Estimated by a model fitted to DFT

Formula, Functional, Remark, Work of separation [J/m²]
orthorhombic platinum silicide (100) deposited on cubic hafnium oxide (111), estimated r2SCAN+rVV10, this method failed a lab check: work of separation, 1.75
cubic HoTl (110) deposited on cubic indium oxide (110), estimated r2SCAN+rVV10, this method failed a lab check: work of separation, 3.25